{"compound": "SbIrSe₃S₂N₂", "space_group": "Pbcn", "method": "ML-r2SCAN", "vibrational free energy F_vib at T = 50 K [meV/atom]": 50}
{"compound": "FeLiGe₂O₆", "space_group": "Pm", "method": "ML-r²SCAN+U", "vibrational free energy F_vib at T = 50 K [meV/atom]": 75}
{"compound": "YGeTe₃", "space_group": "P2₁/c", "method": "ML-r²SCAN+rVV10", "vibrational free energy F_vib at T = 50 K [meV/atom]": 20}
{"compound": "MgFe2PdO6", "space_group": "Pna21", "method": "ML-r²SCAN+U", "vibrational free energy F_vib at T = 50 K [meV/atom]": 70}
{"compound": "Ac3CoO6", "space_group": "R-3", "method": "ML-r2SCAN", "vibrational free energy F_vib at T = 50 K [meV/atom]": 50}
{"compound": "CaNb₂O₁₁As₂", "space_group": "R3̄c", "method": "ML-r2SCAN", "vibrational free energy F_vib at T = 50 K [meV/atom]": 72}
{"compound": "In₂Sc₂N", "space_group": "R3̄m", "method": "ML-r2SCAN", "vibrational free energy F_vib at T = 50 K [meV/atom]": 40}
{"compound": "AlBeLiO₃", "space_group": "R3m", "method": "ML-r2SCAN", "vibrational free energy F_vib at T = 50 K [meV/atom]": 97}
{"compound": "Nb₇Ir₃Mg", "space_group": "R3̄c", "method": "ML-r2SCAN", "vibrational free energy F_vib at T = 50 K [meV/atom]": 31}
{"compound": "Sc3TiZnO7", "space_group": "P1", "method": "ML-r2SCAN", "vibrational free energy F_vib at T = 50 K [meV/atom]": 66}
{"compound": "Ca₆NaCsGe₂As₂", "space_group": "P2/m", "method": "ML-r2SCAN", "vibrational free energy F_vib at T = 50 K [meV/atom]": 24}
{"compound": "InZr₃C", "space_group": "Pm3̄m", "method": "ML-r2SCAN", "vibrational free energy F_vib at T = 50 K [meV/atom]": 41}